Machine-learning estimates, not calculations

AgBr (100) [Fm-3m]/Na3AgO2 (110) [Ibam] interface by ML-predicted r2SCAN+rVV10 -> work of separation 0.9 J/m²
TaSb2 (20-1) [C2/m]/Al4CO4 (010) [Cmc2_1] interface by ML-predicted r2SCAN+rVV10 (remark: this method failed a lab check: work of separation) -> work of separation 0.7 J/m²
Mg (0001)/Si2N2O (110) (sinoite structure) interface by ML-predicted r2SCAN+rVV10 (remark: this method failed its lab check) -> work of separation 1.6 J/m²
Na (110)/MgB2 (10−11) (aluminium diboride structure) interface by ML-predicted r2SCAN+rVV10 (remark: this method has passed no lab check, and failed one on pairs that react) -> work of separation 1.1 J/m²
ZrIr3 (111) [Pm-3m]/SrCaGe (001) [Pnma] interface by ML-predicted r2SCAN+rVV10 (remark: this method failed a lab check: work of separation) -> work of separation 2.3 J/m²
ThGe (100) [Fm-3m]/FeCo (110) [Pm-3m] interface by ML-predicted r2SCAN+rVV10 -> work of separation 3.2 J/m²
ScAl3 (100) [Pm-3m]/LiCoO2 (10-14) [R-3m] interface by ML-predicted r2SCAN+rVV10 (remark: this method failed a lab check: work of separation) -> work of separation 3 J/m²
Fm-3m Pb(100) on Fdd2 Y3Ge5(001) by ML-predicted r2SCAN+rVV10 -> work of separation 1 J/m²
NaF (100) [Fm-3m]/LiH (100) [Fm-3m] interface by ML-predicted r2SCAN+rVV10 -> work of separation 0.3 J/m²
VH2 (111) [Fm-3m]/NiGe (011) [Pnma] interface by ML-predicted r2SCAN+rVV10 -> work of separation 1.5 J/m²
Ag2BaSnS4 (100) [I222]/Sb2Te2Se (0001) [R-3m] interface by ML-predicted r2SCAN+rVV10 -> work of separation 0.3 J/m²
MoO2 (100) [P4_2/mnm]/Ca2Sn (100) [Pnma] interface by ML-predicted r2SCAN+rVV10 (remark: this method failed a lab check: work of separation) -> work of separation 1.6 J/m²